Formula; Functional; Remark; W_sep [J m⁻²]
cubic ZrO2(110)/orthorhombic Bi2TeO6(110) junction; ML-r2SCAN+rVV10; this method failed a lab check; 2.02
Fm-3m Al(111) on Fd-3m ZnAl2O4(100); ML-r2SCAN+rVV10; this method failed a lab check; 2.15
P63/mmc Hf2S(0001) on Pnma MoO3(100); ML-r2SCAN+rVV10; this method failed a lab check; 5.08
rhombohedral LaAlO3(01-12)/zinc-blende ZnTe(110) junction; ML-r2SCAN+rVV10; this method failed a lab check; 0.96
rhombohedral Ga2O3(01-12)/rhombohedral B6As(10-11) junction; ML-r2SCAN+rVV10; this method failed a lab check; 2.59
hexagonal MoTe2(0001)/tetragonal BaAl2Te4(100) junction; ML-r2SCAN+rVV10; this method failed a lab check; 0.20
rhombohedral Ti2O3(01-12)/tetragonal Pd4S(110) junction; ML-r2SCAN+rVV10; this method failed a lab check; 2.44
hexagonal NiAs(10-10)/hexagonal Mg(0001) junction; ML-r2SCAN+rVV10; this method failed a lab check; 1.63